Estimates, from a fitted model

Columns: ML-estimated band gap [eV]; ML-estimated melting temperature [K]; ML-estimated electronic dielectric constant
Li2O6SW (P2_1/c): 4.40 920 3.21
Bi2CuGd9Nb5O30: 2.99 1900 4.88
SbOI: 2.27 750 6.6
Cl4I2K2Pd (I4/mmm): 1.57 630 6.0
CoCl (cobalt(I) chloride): 2.46 870 4.46
Cu0.735Ga0.71Sn0.0712Ge0.2137S2: 1.98 1300 6.5
Bi4S4Se10Tl12Zr: 0.94 830 12.0
K3WClO4: 5.14 1100 2.55
In0.89Cu1.11Se2.1: 1.04 1200 7.8
Ag2GeIn4Se10Zn: 1.41 1100 7.2
GeNd2S5: 2.35 1600 6.9
Li0.95S0.05ZnAs: 1.46 1400 9.4
Ga0.11Au0.89S: 1.30 880 8.7
Cs3I7Ni2: 1.25 760 4.34
Ga2S7Zn4: 3.29 1500 5.5
Ba0.25Ge0.75C6: 2.05 1900 5.9